Please note that all values here are machine-learned estimates of the indicated method's results, not actual calculations or measurements. Some random noise has been added.

Applied to a single B interstitial next to Mg on the Ge sublattice in SiGe, surrogate HSE06 gives the neutral-pair binding energy as 4.16 eV.
For reference, the surrogate HSE06 interstitial-to-cluster binding energy for a single C interstitial held at a cluster of four In substituted next to a vacancy in Si (Fd-3m) (remark: all defects neutral) is 1.51 eV.
Result for Te on the Ge sublattice at the interface that Ge(001) forms with Pd5In3 (remark: an idealized interface), surrogate r2SCAN level, interface segregation energy (referenced to the dopant inside the semiconductor, negative if the best interface site attracts it): -2.2 eV.
Next is one Nb atom in an interstitial position adjacent to Ga at a site normally held by Si in silicon, where surrogate HSE06 puts the neutral-state binding energy at 1.9 eV.
The table lists the surrogate HSE06 overall binding energy for a dopant-vacancy complex of composition MgGa3V in silicon (remark: all defects neutral) as about 5.9 eV.
Going by surrogate r2SCAN, the segregation energy (negative when the best interface site is more stable than a site inside the semiconductor) for one N atom in place of a host Si atom located at the Si(001)/NiB boundary (remark: an idealized interface) should be about -1.81 eV.
The table lists the surrogate r2SCAN+rVV10 separation energy per unit area (after relaxation, impurity kept on the side that minimizes the energy) for a film of Sn(100) on Ga-ended Ti2GaC(0001) (211 MAX structure) with S impurities at 1.0e15 cm⁻² at the interface (remark: this method has passed no lab check, and failed one on pairs that react) as about 0.80 J/m².
Applied to the defect in silicon made by adding one Ni atom in an interstitial position to a vacancy decorated with four Al on adjacent substitutional sites, surrogate HSE06 gives the trapping energy (energy released when the neutral cluster binds one more neutral interstitial) as about 2.1 eV.
Going by surrogate HSE06, the association energy (energy released on pairing, with all species neutral) for one Mo atom in place of a host Sn atom with substitutional Co on the Sn site as its nearest neighbour in SnO2 should be about 0.94 eV.
For the pairwise binding energy of a defect pair in SiGe, ordered as zinc blende (the real alloy is random) with interstitial Cr next to substitutional Zr on the Si site (remark: all defects neutral), surrogate HSE06 yields 1.3 eV.
